Every entry in this file is a machine-learned estimate of what the listed functional would return, not a calculated or measured result. Some random noise has been added.

At the estimated r2SCAN level, the interface segregation energy (referenced to the dopant inside the semiconductor, negative if the best interface site attracts it) for S on a host lattice site at the interface of La on Ge(001) (remark: an idealized interface) is -5.2 eV.
For Sc5Si3 on Ge(001) with the W_i defect at the interface (remark: an idealized interface), the best-site segregation energy at the estimated r2SCAN level of theory is -3.5 eV.
Using estimated r2SCAN, we find that the segregation energy for one Na atom in an interstitial position where Nb3Ge meets Si(111) (remark: an idealized interface) is about -2.5 eV.
The estimated r2SCAN value of the interface segregation energy for Pt at an interstitial site sitting between the Re film and the Si(001) surface (remark: an idealized interface) is about -3.33 eV.
Applied to the Ru interstitial placed at the amorphous Nb0.9Ti0.1O2.45-on-SiGe(001) interface (remark: an idealized interface; a learned potential made the glass), estimated r2SCAN gives the segregation energy (final minus initial energy as the dopant leaves the semiconductor interior for the best interface site) as 0.3 eV.
For the segregation energy per atom (most stable interface position minus a position inside the semiconductor) for Zn at a site normally held by Si located at the Si(001)/amorphous Tb2O3 boundary (remark: an idealized interface; a learned potential made the glass), the estimated r2SCAN value is -1.08 eV.
With estimated r2SCAN, the dopant segregation energy (positive if the dopant prefers the semiconductor interior to every interface site) for the ScPt (relaxed from COD 1523662)/SiGe(001) interface with the Na_i defect (remark: an idealized interface) is about -0.47 eV.
The predicted segregation energy (final minus initial energy as the dopant leaves the semiconductor interior for the best interface site) for ErPt3 on SiGe(001) with the Nb_i defect at the interface (remark: an idealized interface), using estimated r2SCAN, is about -2.21 eV.
System: an extra W atom between lattice sites where Hf (hcp) meets Ge(110) (remark: an idealized interface); functional: estimated r2SCAN; interfacial segregation energy: about -3.6 eV.
For an extra F atom between lattice sites placed at the Zr5Si3 (Mn5Si3 type)-on-Ge(110) interface (remark: an idealized interface), estimated r2SCAN gives the interface segregation energy as -2.4 eV.
At the estimated r2SCAN level, the solute segregation energy (energy with the dopant at its preferred interface site less that with it in the semiconductor) for one Cr atom in an interstitial position at the interface between Tl and Ge(001) (remark: an idealized interface) is about -0.93 eV.
Question: For the Sc_i defect at the Si(111) face beneath a layer of Al (remark: an idealized interface), what is the segregation energy per dopant atom in estimated r2SCAN? Answer: -2.97 eV.
Question: For substitutional Te at the boundary between Ge(001) and a film of Mo3Si (remark: an idealized interface), what is the interface segregation energy in estimated r2SCAN? Answer: about -1.9 eV.
For the best-site segregation energy (interface minus semiconductor interior) of an interface between ScGe (CrB type) and Ge(111) containing the Zn_i defect (remark: an idealized interface), estimated r2SCAN yields -1.1 eV.
Applied to the Al-on-Si substitution at the Si(110) face beneath a layer of V (remark: an idealized interface), estimated r2SCAN gives the energy of segregation (dopant at the optimal interface site minus dopant in the semiconductor) as -1.3 eV.
The short answer is that the estimated r2SCAN dopant segregation energy (positive if the dopant prefers the semiconductor interior to every interface site) for one Ag atom in an interstitial position located at the SiGe(110)/GdSi boundary (remark: an idealized interface) is -3.2 eV.
For the W/SiGe(110) interface with an extra B atom between lattice sites (remark: an idealized interface), the estimated r2SCAN segregation energy per atom (most stable interface position minus a position inside the semiconductor) is -2.8 eV.
Within the estimated r2SCAN approximation, the solute segregation energy (energy with the dopant at its preferred interface site less that with it in the semiconductor) for the Ti_i defect located at the Si(001)/Pd boundary (remark: an idealized interface) takes the value about -1.5 eV.
